Approximate values from a learned model for known or invented materials (not calculations):

crystal; space group; system; functional; remark; result
Ca3La3(GaO3)5; P63mc; -; ML-r2SCAN; -; total infrared intensity 19474 km/mol
AgNi2MnSe4; I-42m; -; ML-r2SCAN; -; elastic stiffness C33 80 GPa
Au3HfAg4; P-43m; -; ML-r²SCAN+rVV10; -; light transmittance τ_v of a 10 nm layer 28.1 %
CaMoO4; I41/a; interstitial H; ML-r²SCAN with HSE06 band edges; further charges may be stable; (0/-1) defect level below the bottom of the conduction band 0.25 eV
AlLaGe3; Cmcm; -; ML-r2SCAN; -; imaginary part of the interband dielectric function at 1 eV 36.9
Na4Mg3F10; I4/mmm; -; ML-r2SCAN; -; DOS effective mass m*_DOS (holes) 11.7 m_0
U(PO4)Br; Cmcm; -; ML-r²SCAN+U; -; phonon zero-point energy E_ZP 74.2 meV atom⁻¹
Al4Ga10SnBiRh2; C2/m; -; ML-r2SCAN; -; absorption cross section per unit volume of a small sphere in water from 400 to 700 nm 9.2 μm²/μm³